| compound | theory | rigid work of separation [J/m²] |
|---|---|---|
| ML HfS2/Sb(0001) interface | ML-r2SCAN+rVV10 | 0.25 |
| monolayer antimonene on Ti(0001) | ML-r2SCAN+rVV10 | 2.21 |
| ML TiS3/Cr(110) interface | ML-r2SCAN+rVV10 | 5.47 |
| ML MoSSe (Se side down)/Ir(100) interface | ML-r2SCAN+rVV10 | 1.59 |
| monolayer GaSe on PtTe | ML-r2SCAN+rVV10 | 0.28 |
| ML MoS2/Cu(100) interface | ML-r2SCAN+rVV10 | 1.12 |
| monolayer Bi2Te3 on Cd(0001) | ML-r2SCAN+rVV10 | 0.47 |
| ML SnSe/Sn(101) interface | ML-r2SCAN+rVV10 | 0.54 |